Neural-network predictions for known or invented materials (not calculations)

crystal & method & remark & formation energy [eV/atom] \\
\hline
amorphous Sn79Zn12Ga9 oxide & ML-r2SCAN+rVV10 & a learned potential made the glass & -1.7 \\